Estimates for ideal, clean interfaces

We ran ML-estimated r²SCAN+rVV10 on tetragonal NbP(001) grown on full-Heusler Co2FeAl(100) and found that its interface separation energy is 4.39 J/m2.
When P6/mmm YCu5(10-10) on P6222 TaGe2(10-11) is calculated with ML-estimated r²SCAN+rVV10, the interface separation energy is 2.71 J/m2.
When tetragonal Pt3Ge(112) grown on orthorhombic GeSe(001) is calculated with ML-estimated r²SCAN+rVV10 (remark: this method failed a lab check: work of separation), the interface separation energy is 1.2 J/m2.
We ran ML-estimated r²SCAN+rVV10 on tetragonal MnAl(001) grown on face-centered cubic Pb(100) and found that its interface separation energy is 1.73 J/m2.
We ran ML-estimated r²SCAN+rVV10 on TiAl(101) on Y2Si2O7(111) (thortveitite structure) (remark: this method failed a lab check: a work of adhesion's change between two substrates) and found that its work of interfacial separation per unit area is 1.29 J/m2.
We ran ML-estimated r²SCAN+rVV10 on Cm InGa3N4(010) [wurtzite (11-20)] on P63/mmc MgMoN2(10-10) and found that its interface separation energy is 1.5 J/m2.
When face-centered cubic Au(111) grown on cubic ScB12(110) is calculated with ML-estimated r²SCAN+rVV10, the interface separation energy is 2.8 J/m2.
We ran ML-estimated r²SCAN+rVV10 on Re(0001) on Zr-ended CaZrO3(010) (orthorhombic perovskite structure) (remark: this method failed a lab check: a work of adhesion's change between two substrates) and found that its work of interfacial separation per unit area is 1.58 J/m2.